Surrogate-model predictions for real and hypothetical materials

At the ML-r2SCAN+rVV10 level, CuSb$_{2}$ (space group No. 139) shows a width of hyperbolic range of 0.000 eV. At the ML-r2SCAN level, ScTi$_{2}$Ru (space group No. 71) shows a width of hyperbolic range of 0.000 eV. At the ML-r2SCAN level, VCu$_{5}$Ga$_{4}$ (space group No. 123) shows a width of hyperbolic range of 0.000 eV. According to ML-r2SCAN, Ca$_{2}$Au$_{5}$Al$_{12}$ (space group No. 166) has a width of hyperbolic range of 0.000 eV. According to ML-r2SCAN, Sc3InCu4Au (space group P-62m) has a width of hyperbolic range of 0.000 eV. According to ML-r2SCAN, TiPt$_{5}$Cu$_{4}$ (space group No. 65) has a width of hyperbolic range of 0.000 eV. According to ML-r2SCAN, Au$_{5}$Ir$_{3}$ (space group No. 129) has a width of hyperbolic range of 0.000 eV. At the ML-r2SCAN level, Zn$_{5}$Ga$_{7}$ (space group No. 12) shows a width of hyperbolic range of 0.000 eV. At the ML-r2SCAN level, Ca2Fe11Ag3Ge6 (space group Cmcm) shows a width of hyperbolic range of 0.000 eV. At the ML-r2SCAN level, Sr$_{5}$Ga$_{2}$P (space group No. 140) shows a width of hyperbolic range of 0.000 eV. At the ML-r2SCAN level, YSe$_{2}$ (space group No. 191) shows a width of hyperbolic range of 1.448 eV. At the ML-r2SCAN level, ordered RhSb$_{0.5}$As$_{0.5}$ (space group No. 59) shows a width of hyperbolic range of 0.000 eV. According to ML-r2SCAN, UGa$_{3}$Si$_{4}$Sn$_{3}$Pd$_{3}$ (space group No. 189) has a width of hyperbolic range of 0.000 eV. At the ML-r2SCAN level, La2Pt2Ge (space group P4/mbm) shows a width of hyperbolic range of 0.000 eV. According to ML-r2SCAN, ZrFeCu$_{4}$ (space group No. 123) has a width of hyperbolic range of 0.000 eV. According to ML-r2SCAN, WMo6 (space group I4/mmm) has a width of hyperbolic range of 0.000 eV. At the ML-r2SCAN level, Mg$_{6}$AuIn$_{2}$ (space group No. 136) shows a width of hyperbolic range of 0.000 eV. According to ML-r2SCAN, Sc$_{3}$Cu$_{3}$SbP$_{2}$ (space group No. 189) has a width of hyperbolic range of 0.000 eV. At the ML-r2SCAN level, MgCu$_{5}$Ga$_{4}$ (space group No. 123) shows a width of hyperbolic range of 0.000 eV. According to ML-r2SCAN, Y$_{2}$Au$_{6}$Al$_{3}$ (space group No. 167) has a width of hyperbolic range of 0.000 eV. According to ML-r2SCAN, Mn$_{5}$Nb$_{8}$In$_{5}$Ir$_{2}$Rh$_{2}$ (space group No. 59) has a width of hyperbolic range of 0.000 eV. At the ML-r2SCAN level, SrCo$_{2}$Al$_{2}$ (space group No. 129) shows a width of hyperbolic range of 0.000 eV. At the ML-r2SCAN level, Ir$_{3}$Pd$_{2}$Ru$_{3}$Au$_{8}$ (space group No. 143) shows a width of hyperbolic range of 0.000 eV. According to ML-r2SCAN, ScPd5In4 (space group P4/mmm) has a width of hyperbolic range of 0.000 eV. At the ML-r2SCAN level, Zn$_{9}$In$_{2}$Ag$_{4}$Au$_{3}$ (space group No. 189) shows a width of hyperbolic range of 0.000 eV. At the ML-r2SCAN level, Sr$_{3}$Mg$_{11}$Zn$_{2}$Cu$_{6}$ (space group No. 59) shows a width of hyperbolic range of 0.000 eV. According to ML-r2SCAN, Na$_{2}$Au$_{3}$AlGe$_{4}$ (space group No. 115) has a width of hyperbolic range of 0.000 eV. At the ML-r2SCAN level, ScPd2ZnAl2 (space group P-3m1) shows a width of hyperbolic range of 0.000 eV. At the ML-r2SCAN level, TiRh$_{6}$Cu$_{5}$ (space group No. 10) shows a width of hyperbolic range of 0.000 eV. At the ML-r2SCAN level, Cr$_{3}$NiCNO$_{2}$ (space group No. 139) shows a width of hyperbolic range of 0.003 eV. According to ML-r2SCAN, TiVGeC (space group No. 187) has a width of hyperbolic range of 0.000 eV. According to ML-r2SCAN, Ta$_{5}$W$_{4}$O (space group No. 123) has a width of hyperbolic range of 0.000 eV.